Calculated results with some random noise added

One Zr atom in place of a host Hf atom as a nearest neighbour of one Cu atom in an interstitial position in monoclinic HfO2 was studied in approximate HSE06, where its binding energy (positive if they attract) (between neutral defects) equals 0.34 eV.